A fitted model's guesses for possibly hypothetical materials (not simulated directly):

At the ML-r2SCAN+U, with HSE06's ε∞ level, Na2 Ni1 O4 Pb1 (space group P2/m) shows a static dielectric constant ε0 of 11.0.

According to ML-r2SCANh, As2 Rb2 Zr1 (space group Ibam) has a static dielectric constant ε0 of 11.7.

At the ML-r2SCAN level, Cs2 O13 Ti6 (space group C2/m) shows a static dielectric constant ε0 of 28.6.

At the ML-HSE06 level, Cs1 N3 O11 U1 (space group R3̄c) shows a static dielectric constant ε0 of 4.69.